CaYFe3Ge3PdPt (space group I4mm, no. 107)
functional: ML-DFT (r2SCAN)
bulk modulus under hydrostatic loading: 109 GPa

Sc2Ho4O9 (space group P1, no. 1)
functional: ML-DFT (r2SCAN)
bulk modulus under hydrostatic loading: 163 GPa